Estimates for ideal, clean interfaces

## P63/mmc Hf (0001)/F-43m GaSb (111)B junction
estimated r2SCAN+rVV10 results
remark: this method failed a lab check: work of separation
work of interfacial separation: 2.95 J/m2

## Pnma Nb2C(100) on R-3m NaN3(11-20)
estimated r2SCAN+rVV10 results
remark: this method failed a lab check: work of separation
work of interfacial separation: 1.14 J/m2

## Fm-3m BaS (100)/P42/mnm TiO2 (100) junction
estimated r2SCAN+rVV10 results
work of interfacial separation: 0.66 J/m2

## Fm-3m ScSe (100)/F-43m AlSb (100) junction
estimated r2SCAN+rVV10 results
remark: this method failed a lab check: work of separation
work of interfacial separation: 0.94 J/m2